Approximate values: calculated results with some random noise added.

The approximate r2SCAN number for the lowest energy found at a separation of 5.45 Å relative to the nearest-neighbor pair (charge state +2) of the Si–Si complex (Si<sub>Ga</sub>–Si<sub>Ga</sub>) in 3C-GaP is about -0.12 eV.
Next is P4/nmm SnO(001) on Fm-3m PbS(100), where approximate r2SCAN+rVV10 with HSE06 band edges puts the valence band offset of SnO with respect to PbS at about 0.08 eV.
The approximate HSE06+SOC value of the conduction band offset of Al<sub>0.5</sub>Ga<sub>0.5</sub>N with respect to In<sub>0.125</sub>Al<sub>0.875</sub>N for the junction between In<sub>x</sub>Al<sub>1−x</sub>N (x = 0.125) and Al<sub>x</sub>Ga<sub>1−x</sub>N (x = 0.5), (0001) orientation, at the in-plane lattice constant of GaN is about 0.00 eV.
For the Y–H complex (Y<sub>Al</sub>–H<sub>i</sub>) in α-Al<sub>2</sub>O<sub>3</sub>, we find the approximate HSE06 binding energy (energy cost of separating the pair) for neutral pair from neutral constituents to be -0.05 eV.
The table lists the approximate dielectric-dependent hybrid+SOC valence band offset of β-Al<sub>0.25</sub>In<sub>0.25</sub>Ga<sub>1.5</sub>O<sub>3</sub> with respect to β-Al<sub>0.5</sub>In<sub>0.25</sub>Ga<sub>1.25</sub>O<sub>3</sub> for the junction between β-Al<sub>0.25</sub>In<sub>0.25</sub>Ga<sub>1.5</sub>O<sub>3</sub> and β-Al<sub>0.5</sub>In<sub>0.25</sub>Ga<sub>1.25</sub>O<sub>3</sub>, (−201) orientation, at the in-plane lattice constant of β-Al<sub>0.5</sub>Ga<sub>1.5</sub>O<sub>3</sub> (remark: this method failed a lab check: barrier for holes) as 0.08 eV.
As for the junction between InAs<sub>1−x</sub>P<sub>x</sub> (x = 0.5) and In<sub>x</sub>Ga<sub>1−x</sub>P (x = 0.875), (001) orientation, at the in-plane lattice constant of InP, the valence band offset of InAs<sub>0.5</sub>P<sub>0.5</sub> with respect to In<sub>0.875</sub>Ga<sub>0.125</sub>P with approximate HSE06+SOC comes out at about 0.2 eV.
Approximate r2SCAN+rVV10 | Pa-3 MgTe2(100) on Fm-3m SrS(100) | work of separation (WoS) | 0.69 J m⁻²
Method: approximate r2SCAN; property: energy of segregation from the silicon interior to the interface; structure: Br as an interstitial at the interface of GaP on Si(001) (0.84×10¹⁴ per cm²); value: 0.3 eV.
Within approximate r2SCAN, the segregation energy E<sub>seg</sub> from the Si<sub>0.75</sub>Ge<sub>0.25</sub> interior for the Si/Si<sub>0.75</sub>Ge<sub>0.25</sub>(001) heterostructure with Zn replacing an interfacial Ge or Si atom (0.83×10¹⁴ per cm²) (remark: the alloy is an ordered stand-in) comes to 0.0 eV.
Checked the approximate HSE06 metastable ε(+/0) − E<sub>v</sub> for Si substituting for La (Si<sub>La</sub>) in hexagonal La<sub>2</sub>O<sub>3</sub> and got 4.50 eV.
With exchange and correlation described by approximate PBE0, the ε(2+/0) − E<sub>v</sub> for the Mg–vacancy complex (Mg<sub>Zn</sub>–V<sub>O</sub>) in InGaZnO<sub>4</sub> (indium gallium zinc oxide) (P2/m, monoclinic, an ordered alloy) is 3.19 eV.
Approximate r2SCAN work of separation W<sub>sep</sub> without relaxation for the interface between Pt<sub>3</sub>Ir and amorphous SiO<sub>2</sub> (remark: a learned potential made the glass): about 0.22 J m⁻².
The approximate r2SCAN with hybrid band edges result for the valence band offset (barrier for holes) of GaN with an amorphous Al<sub>0.8</sub>Si<sub>0.2</sub>O<sub>1.37</sub>N<sub>0.15</sub> overlayer (remark: a learned potential made the glass) is about 0.8 eV.
